Properties predicted by machine learning for real and hypothetical materials (not first-principles results)

ML-r2SCAN+rVV10 with HSE06 band edges gives Ni(100)/AlGaAs₂(112) [zincblende (110)] (remark: this method failed a lab check) a barrier height Φ_Bn of 0.78 eV.
ML-r2SCAN+rVV10 with HSE06 band edges predicts that I4/mcm Ta5Si3(110) on Ia-3 Lu2O3(110) (remark: this method failed a lab check) has a barrier height Φ_Bn of 1.36 eV.
ML-r2SCAN+rVV10 with HSE06 band edges gives TaSb₂(101̄)/AgLuO₂(011̄2) (R3̄m) (remark: this method failed a lab check) a barrier height Φ_Bn of 1.32 eV.
ML-r2SCAN+rVV10 with HSE06 band edges gives Ir₂Si(010)/orthorhombic BiVO₄(010) (remark: this method failed a lab check) a barrier height Φ_Bn of 0.61 eV.